Ra₂ThH₈ (No. 71) (evaluated at temperature T = 300 K) was studied in ML-r2SCAN, where its lattice thermal conductivity in 100 nm grains equals 4.05 W/(m K). MgZnS2 (R3m) (at 300 K) was studied in ML-r2SCAN, where its lattice thermal conductivity in 100 nm grains equals 8.4 W/(m K). BaZn₂P₂ (No. 164) (evaluated at temperature T = 300 K) was studied in ML-r2SCAN, where its lattice thermal conductivity in 100 nm grains equals 3.66 W/(m K). CrPTeS₃ (No. 12) (evaluated at temperature T = 300 K) was studied in ML-r2SCAN+rVV10, where its lattice thermal conductivity in 100 nm grains equals 2.87 W/(m K). Within ML-r2SCAN, Sr2AgF6 (Immm) (at 300 K) is found to have a lattice thermal conductivity in 100 nm grains of 2.47 W/(m K). Within ML-r2SCAN, RbInSiO4 (P31c) (at 300 K) is found to have a lattice thermal conductivity in 100 nm grains of 0.96 W/(m K). K2ZnCuBr4Cl2 (P-1) (at 300 K) was studied in ML-r2SCAN+U+rVV10, where its lattice thermal conductivity in 100 nm grains equals 0.45 W/(m K). CsSnS₃ (No. 2) (evaluated at temperature T = 300 K) was studied in ML-r2SCAN+rVV10, where its lattice thermal conductivity in 100 nm grains equals 0.84 W/(m K). Within ML-r2SCAN+rVV10, ScAsS₄ (No. 2) (evaluated at temperature T = 300 K) is found to have a lattice thermal conductivity in 100 nm grains of 2.31 W/(m K). Within ML-r2SCAN+U, Co₂Mn₃O₈ (No. 12) (evaluated at temperature T = 300 K) is found to have a lattice thermal conductivity in 100 nm grains of 11.2 W/(m K). Ba4AgTa3O12 (Im-3m) (at 300 K) was studied in ML-r2SCAN, where its lattice thermal conductivity in 100 nm grains equals 1.77 W/(m K). TiSrO3 (R-3) (at 300 K) was studied in ML-r2SCAN+rVV10, where its lattice thermal conductivity in 100 nm grains equals 2.97 W/(m K). BaMg₃(CO₃)₄ (No. 155) (evaluated at temperature T = 300 K) was studied in ML-r2SCAN, where its lattice thermal conductivity in 100 nm grains equals 2.26 W/(m K). Within ML-r2SCAN, ordered MgZrAs₀.₅P₁.₅ (No. 5) (evaluated at temperature T = 300 K) is found to have a lattice thermal conductivity in 100 nm grains of 4.9 W/(m K). Within ML-r2SCAN, Mg₂BN₂Cl (No. 15) (evaluated at temperature T = 300 K) is found to have a lattice thermal conductivity in 100 nm grains of 4.23 W/(m K). Within ML-r2SCAN, Si₂TeSe₆ (No. 166) (evaluated at temperature T = 300 K) is found to have a lattice thermal conductivity in 100 nm grains of 2.04 W/(m K). ZnF₂ (No. 141) (evaluated at temperature T = 300 K) was studied in ML-r2SCAN, where its lattice thermal conductivity in 100 nm grains equals 4.8 W/(m K). Within ML-r2SCAN, Ba₇Zr(BO₃)₆ (No. 148) (evaluated at temperature T = 300 K) is found to have a lattice thermal conductivity in 100 nm grains of 0.89 W/(m K). ZnGa₂Se₄ (No. 111) (evaluated at temperature T = 300 K) was studied in ML-r2SCAN, where its lattice thermal conductivity in 100 nm grains equals 5.3 W/(m K). Within ML-r2SCAN, ScAgOTe (No. 129) (evaluated at temperature T = 300 K) is found to have a lattice thermal conductivity in 100 nm grains of 1.68 W/(m K). Li2YScC2 (P-4m2) (at 300 K) was studied in ML-r2SCAN, where its lattice thermal conductivity in 100 nm grains equals 10.5 W/(m K). Within ML-r2SCAN+rVV10, MnSn₃Se₈ (No. 166) (evaluated at temperature T = 300 K) is found to have a lattice thermal conductivity in 100 nm grains of 3.83 W/(m K). Within ML-r2SCAN, K₂ZnP₂O₇ (No. 15) (evaluated at temperature T = 300 K) is found to have a lattice thermal conductivity in 100 nm grains of 1.03 W/(m K). Within ML-r2SCAN+rVV10, PtS₂ (No. 186) (evaluated at temperature T = 300 K) is found to have a lattice thermal conductivity in 100 nm grains of 29.1 W/(m K). CaMgTe₄O₁₀ (No. 62) (evaluated at temperature T = 300 K) was studied in ML-r2SCAN, where its lattice thermal conductivity in 100 nm grains equals 1.24 W/(m K). NaAl₂SiBO₇ (No. 82) (evaluated at temperature T = 300 K) was studied in ML-r2SCAN, where its lattice thermal conductivity in 100 nm grains equals 4.5 W/(m K). Within ML-r2SCAN, Ba₂ThH₈ (No. 71) (evaluated at temperature T = 300 K) is found to have a lattice thermal conductivity in 100 nm grains of 4.7 W/(m K). Within ML-r2SCAN+U, Ba₂Y₂NiSe₂O₁₂ (No. 148) (evaluated at temperature T = 300 K) is found to have a lattice thermal conductivity in 100 nm grains of 2.58 W/(m K). Within ML-r2SCAN, CaH₂ (No. 62) (evaluated at temperature T = 300 K) is found to have a lattice thermal conductivity in 100 nm grains of 10.0 W/(m K). Within ML-r2SCAN, Ba₂MnAlCuOsO₉ (No. 2) (evaluated at temperature T = 300 K) is found to have a lattice thermal conductivity in 100 nm grains of 2.27 W/(m K). MgTe₂O₅ (No. 60) (evaluated at temperature T = 300 K) was studied in ML-r2SCAN, where its lattice thermal conductivity in 100 nm grains equals 1.97 W/(m K). RbAuO₂ (No. 47) (evaluated at temperature T = 300 K) was studied in ML-r2SCAN, where its lattice thermal conductivity in 100 nm grains equals 7.0 W/(m K).